# Machine-learning estimates (not calculations)

With ML-HSE06 + SOC, we obtain for an Al0.75Ga0.25As0.375Sb0.625/InAlAs (In fraction 0.5) heterostructure, strained to InP (001) (remark: this method failed a lab check) a valence band discontinuity ΔE_v (positive if higher in Al0.75Ga0.25As0.375Sb0.625) of 0.52 eV. Calculations on a film of Nb4AlC3(0001) [P63/mmc] on GaP(110) [F-43m] with ML-r2SCAN+rVV10 with HSE06 band edges (remark: this method failed a lab check) yield an E_c − E_F at the interface of 0.98 eV. With ML-r2SCAN+rVV10, we obtain for Zr5Zn3Cr10Cd2Se30 (space group No. 167) a shear elastic modulus of 29.1 GPa. Calculations on CsAl11O17 (space group No. 63) with ML-DFT (r2SCAN) yield a m_h* of 6.4 m_e. With ML-DFT (r2SCAN), we obtain for Ga3Zr2Mn (space group No. 12) an estimated VBM–CBM gap of 0.00 eV. Calculations on a-As36Sb8Se56 with ML-r2SCAN+D3 (remark: a learned potential made the glass) yield a formation energy of -0.05 eV/atom. Calculations on Mg6Sc2Fe6B2O21 (space group P-3m1) with ML-hybrid DFT (HSE06) yield an electronic dielectric constant of 3.86. With ML-r2SCAN+rVV10, we obtain for a film of Na(110) [Im-3m] on Te(10-10) [P3121] (remark: this method failed a lab check) a work of separation of 1.18 J m⁻². Calculations on CoTe5Pt6O18 (space group No. 15) with ML-r2SCAN+U+rVV10 yield a shear elastic modulus of 35.5 GPa. With ML-r2SCAN+rVV10, we obtain for KMnH5C7O (space group No. 160) a formation energy of -0.27 eV/atom. With ML-r2SCAN+rVV10, we obtain for Pm-3m HfRu(100) on R-3c Zr3O(10-11), fit 4 (remark: this method failed a lab check) a work of separation of 4.32 J m⁻². Calculations on the (221) Nb6Ni5Sb2Te surface (space group No. 200) with ML-DFT (r2SCAN) yield a work function φ of 3.98 eV. Calculations on MgTa2O6 (space group P42/mnm) with ML-DFT (r2SCAN) yield a direction-averaged coefficient of linear thermal expansion (CLTE) at 300 K of 6.2 ppm/K. With ML-r2SCAN+rVV10, we obtain for Sr3CaMn4Bi4 (space group No. 35) an estimated VBM–CBM gap of 0.46 eV. Calculations on the (105) CuAu2Ga6 surface (space group No. 139) with ML-DFT (r2SCAN) yield a work function φ of 4.41 eV. With ML-r2SCAN with hybrid band edges, we obtain for a-La0.8Ti0.2O1.6 deposited on Ge (remark: a learned potential made the glass; this method failed a lab check) a ΔE_c (La0.8Ti0.2O1.6 relative to Ge) of 2.80 eV. Calculations on 1L-ZrNCl contacted by Zn(10-10) with ML-r2SCAN+rVV10 with HSE06 band edges (remark: this method failed a lab check) yield an E_c − E_F at the interface of 0.21 eV. With ML-DFT (r2SCAN), we obtain for Ac3Mg2Cu4O12 (space group No. 9) (remark: without LO-TO splitting) a highest Γ-point phonon frequency of 646 cm-1. With ML-r2SCAN+U, we obtain for Li3Sn2As3O10 (space group No. 2) a formation energy of -1.79 eV/atom. Calculations on a film of Cr(110) [Im-3m] on ZnSe(111)B [F-43m], lattice match 4 with ML-r2SCAN+rVV10 (remark: this method failed a lab check) yield a work of separation of 2.28 J m⁻². Calculations on ScBi2 (space group No. 180) with ML-DFT (PBEsol) yield a shear elastic modulus of 26.7 GPa. Calculations on O vacancy in Sr4Cu2O7 (space group P21/c) with ML-hybrid DFT (HSE06) (remark: further charges may be stable) yield a (+/0) defect level above the top of the valence band of 1.24 eV. With ML-DFT (r2SCAN), we obtain for the (001) CaMg3Nb5 surface (space group No. 99) a surface energy γ of 0.58 J m⁻². With ML-r2SCAN+rVV10, we obtain for a-(ZnO)0.55(HfO2)0.317(In2O3)0.058(ZrO2)0.074 (remark: a learned potential made the glass) a Young's modulus (Y) of 112 GPa.